{"compound": "TiNb3O", "space_group": "#129", "method": "ML-r²SCAN", "estimated band gap [eV]": 0.00}
{"compound": "amorphous Si53Hf26Zr21 oxynitride with 65% N", "method": "ML-r²SCAN", "remark": "a learned potential made the glass", "dielectric constant κ (static)": 15.6}
{"compound": "Cs3RbTi2O6", "space_group": "#154", "system": "Rb vacancy (Va_Rb) diffusion, ion charge: 2, path: the easiest", "method": "ML-r2SCAN on a learned potential's paths", "migration barrier Em [eV]": 0.82}
{"compound": "LaYAu2Ga4", "space_group": "#38", "system": "(001)-oriented surface", "method": "ML-r²SCAN", "surface formation energy [J m⁻²]": 1.10}